A fitted model's guesses for real and hypothetical materials.

[ML-r2SCAN+rVV10 with HSE06 band edges] monoclinic Ag2SiS3(10-1)/orthorhombic K2PtS2(001) junction: barrier height for holes going from the film to the substrate = -1.65 eV
[ML-r2SCAN+rVV10] K4IrCuSn9 [Fmm2, no. 42]: electron band mass = 0.59 m_0
[ML-r2SCAN] Na2Ca2Th3As4N2 [P3m1, no. 156]: electron band mass = 0.65 m_0
[ML-r2SCAN] ZrTi5Co6 [Cmmm, no. 65]: free-carrier plasma frequency = 4.02 eV
[ML-RPBE] (0001)-oriented Rh4GaSi3 surface [R3, no. 146]: nitrogen adsorption energy calculated with the RPBE functional = 0.71 eV
[ML-r2SCAN] AsO (arsenic monoxide) [Imm2, no. 44]: static dielectric constant κ = 6.22
[ML-r2SCAN on a learned potential's paths] ZrSnGe [C2/m, no. 12], vacancy-mediated Sn self-diffusion, path: the easiest: migration energy = 0.42 eV
[ML-r2SCAN+rVV10 with HSE06 band edges] Cmcm Al2TiO5(010) on Pnma SrIn2O4(100): barrier height for holes going from the film to the substrate = -0.42 eV
[ML-r2SCAN+rVV10 with HSE06 band edges] Pnma Ir3Si4(100) on R-3m B6As(01-12) (remark: this method failed a lab check): n-type SBH = 1.60 eV
[ML-HSE06] (100)-oriented Zn2Sn2SbAs3 surface [C2, no. 5], from the bulk band edges: ionization potential (IP) = 4.98 eV
[ML-r2SCAN] Sr2Ce2Zn4Pd3 [P-62m, no. 189]: shear modulus G = 17.9 GPa
[ML-r2SCAN] CoSi (cobalt monosilicide) [P2_13, no. 198], Co_Si–Si_Co double antisite, charge: 0: energy cost of swapping two nearby atoms = 3.67 eV
[ML-r2SCAN+U+rVV10] (100)-oriented Fr3TiF6 surface [C2/c, no. 15], from the bulk band edges: ionization potential (IP) = 2.47 eV
[ML-r2SCAN] (100)-oriented AuBe5-type GdCu5 surface: electron work function = 3.81 eV
[ML-r2SCAN+rVV10] (01-12)-oriented Mg2CdTe3 surface [P3m1, no. 156]: ionization potential (IP) = 5.87 eV
[an ML model of a dielectric-dependent hybrid+SOC] KNbO3/SrPdO3 heterostructure (substrate: AgTa0.25Nb0.75O3(001)) (remark: this method failed a lab check): barrier height for electrons going from the first layer to the second layer = 0.47 eV